Approximate values from a learned model (not calculations)

ML-r²SCAN run on Al (aluminium), dilute limit of Te doping finished: solution enthalpy referenced to the pure solute element = 1.79 eV
ML-r2SCAN+rVV10 run on VS2 contact to ZrS3 monolayer finished: ideal work of separation (unrelaxed) = 0.29 J/m2
ML-r2SCAN+rVV10 run on KAg2IrCl6 in R-3 finished: effective mass of electrons = 2.25 m0
ML-HSE run on Ag2Ga2SeS3 in C2, silicon on the gallium site (Si_{Ga}) (remark: further charges may be stable) finished: transition level ε(+/0) measured from the VBM = 2.04 eV
ML-r²SCAN run on Tm3Ag3Sb4 in I-43d, (310) surface finished: γ_surf = 0.89 J/m2
ML-HSE06 + SOC run on BeWC2 (beryllium tungsten carbide) in P63mc finished: effective mass of a hole (m*_h) = 0.51 m0
ML-r²SCAN run on CaGd4O7 (calcium gadolinium oxide) in C2/m, (20-1) slab, from the bulk band edges finished: valence band maximum below the vacuum level = 5.76 eV
ML-r²SCAN run on Cu3VTeS3 in R3m finished: predicted band gap E_g = 0.91 eV
ML-r²SCAN run on intermetallic Ba2Rh2Cu in Immm finished: predicted band gap E_g = 0.00 eV
ML-r²SCAN run on amorphous SiO2/HfO2 stack with an oxide layer whose cations are 75% beryllium and 25% tantalum (remark: a learned potential made the glass; this method failed a lab check; the HfO2 is largely crystalline) finished: threshold voltage shift ΔV_th = 0.103 V
ML-r2SCAN+rVV10 run on film of Fm-3m Au(110) on F-43m HoNiSb(110) (remark: this method failed a lab check) finished: separation work = 2.53 J/m2
ML-r²SCAN run on As2O5 (arsenic anhydride) in C2/c, (100) slab, from the bulk band edges finished: valence band maximum below the vacuum level = 9.07 eV
ML-r2SCAN+rVV10 run on Ba2SrH15Pd2Rh in Pbcm finished: effective mass of a hole (m*_h) = 0.75 m0
ML-r2SCAN+rVV10 run on NaTlPaCl6 (sodium thallium protactinium chloride) in P-31c finished: predicted band gap E_g = 1.24 eV
ML-r2SCAN+U+rVV10 run on CuMn5O12 (copper manganese oxide) in C2/m finished: elastic shear modulus = 47.3 GPa
ML-HSE run on LuAlSeS2 in R3m, Fe on Se's site (remark: further charges may be stable) finished: transition level ε(0/-) measured from the VBM = 1.79 eV